Surrogate-model predictions

AuZn(100) [Pm-3m] covered by hafnium digermanide (001) [Cmcm] / ML-predicted r2SCAN+rVV10 / work of separation: 2.21 J/m²
scandium aluminate (001) [Pnma] covered by Ag2ZnSiO4(010) [Pc] / ML-predicted r2SCAN+rVV10 / work of separation: 1.92 J/m²
zinc aluminum selenide (001) [I-4] covered by CoPt(001) [P4/mmm] / ML-predicted r2SCAN+rVV10 (remark: this method failed a lab check: work of separation) / work of separation: 1.83 J/m²
YPt2(110) [Fd-3m] covered by Hf5Te4(100) [I4/m] / ML-predicted r2SCAN+rVV10 / work of separation: 1.48 J/m²
P4/mbm V3B2(201) on Im-3m Li(110) / ML-predicted r2SCAN+rVV10 / work of separation: 2.14 J/m²
dicobalt boride (211) [I4/mcm] covered by palladium monotelluride (10-11) [P63/mmc] / ML-predicted r2SCAN+rVV10 / work of separation: 2.58 J/m²
R-3m Ba2NF(01-12) on Fm-3m Cs2TeBr6(111) / ML-predicted r2SCAN+rVV10 / work of separation: 0.44 J/m²
tungsten trioxide (001) [P4/nmm] covered by vanadium(110) [Im-3m] / ML-predicted r2SCAN+rVV10 (remark: this method failed a lab check: work of separation) / work of separation: 2.27 J/m²
Fd-3m Ge(100) on P4/nmm SmSF(001) / ML-predicted r2SCAN+rVV10 / work of separation: 0.94 J/m²
AlO2H(100) [Pnma] covered by lead selenide (100) [Fm-3m] / ML-predicted r2SCAN+rVV10 / work of separation: 0.41 J/m²
PtSb(10-10) [P63/mmc] covered by silver(110) [Fm-3m] / ML-predicted r2SCAN+rVV10 / work of separation: 1.71 J/m²
tungsten disulfide (0001) [P63/mmc] covered by HoRh(111) [Pm-3m] / ML-predicted r2SCAN+rVV10 (remark: this method failed a lab check: work of separation) / work of separation: 1.3 J/m²
R-3m PdCoO2(0001) on I-42d SiO2(001) / ML-predicted r2SCAN+rVV10 (remark: this method failed a lab check: work of separation) / work of separation: 2.45 J/m²
Sn(100) on La2SiO5(−101) (X1 oxyorthosilicate structure) / ML-predicted r2SCAN+rVV10 (remark: this method failed a lab check: a work of adhesion's change between two substrates) / work of separation: 0.52 J/m²
barium zincate (0001) [P3121] covered by silver(111) [Fm-3m] / ML-predicted r2SCAN+rVV10 (remark: this method failed a lab check: work of separation) / work of separation: 0.72 J/m²
P63mc CdS(10-10) on I4/mmm CaO2(001) / ML-predicted r2SCAN+rVV10 / work of separation: 0.4 J/m²
iridium(111)/rock salt-type magnesium oxide (001) interface / ML-predicted r2SCAN+rVV10 (remark: this method failed a lab check: a work of adhesion's change between two substrates) / work of separation: 1 J/m²
cadmium sulfide (100) [F-43m] covered by yttrium fluorosulfide (10-10) [P63/mmc] / ML-predicted r2SCAN+rVV10 / work of separation: 0.38 J/m²
Im-3m Nb(100) on P42/nmc HgI2(001) / ML-predicted r2SCAN+rVV10 (remark: this method failed a lab check: work of separation) / work of separation: 2.18 J/m²
tantalum diantimonide (20-1) [C2/m] covered by hafnium carbide (100) [Fm-3m] / ML-predicted r2SCAN+rVV10 / work of separation: 1.05 J/m²
RbLuO2(0001) [R-3m] covered by zinc(0001) [P63/mmc] / ML-predicted r2SCAN+rVV10 (remark: this method failed a lab check: work of separation) / work of separation: 0.4 J/m²
TlAgTe(001) [Pnma] covered by cesium oxide (0001) [R-3m] / ML-predicted r2SCAN+rVV10 / work of separation: 0.3 J/m²
holmium monotelluride (100) [Fm-3m] covered by SrSn2As2(0001) [R-3m] / ML-predicted r2SCAN+rVV10 / work of separation: 0.69 J/m²
Tl(0001) on YTaO4(010) (M′-fergusonite structure) / ML-predicted r2SCAN+rVV10 (remark: this method failed a lab check: a work of adhesion's change between two substrates) / work of separation: 0.48 J/m²
copper(111) [Fm-3m] covered by Nb21S8(100) [I4/m] / ML-predicted r2SCAN+rVV10 / work of separation: 2.78 J/m²
palladium(111) [Fm-3m] covered by yttrium disilicide (11-20) [P6/mmm] / ML-predicted r2SCAN+rVV10 / work of separation: 3.9 J/m²
Pb(111) on ZrO2(001) (baddeleyite structure) / ML-predicted r2SCAN+rVV10 (remark: this method failed a lab check: a work of adhesion's change between two substrates) / work of separation: 0.47 J/m²
silica(110) [I-42d] covered by silicon(111) [Fd-3m] / ML-predicted r2SCAN+rVV10 / work of separation: 1.97 J/m²
FeNi3(110) [Pm-3m] covered by niobium phosphide (101) [I41md] / ML-predicted r2SCAN+rVV10 / work of separation: 3.96 J/m²
C2/m TaAs2(20-1) on I41/a BaAu2O4(110) / ML-predicted r2SCAN+rVV10 (remark: this method failed a lab check: work of separation) / work of separation: 1.61 J/m²
calcium(001)/spinel-type magnesium gallate (001) interface / ML-predicted r2SCAN+rVV10 (remark: this method failed a lab check: a work of adhesion's change between two substrates) / work of separation: 1.3 J/m²
titanium trialuminide (112) [I4/mmm] covered by trivanadium silicide (100) [Pm-3n] / ML-predicted r2SCAN+rVV10 / work of separation: 3.64 J/m²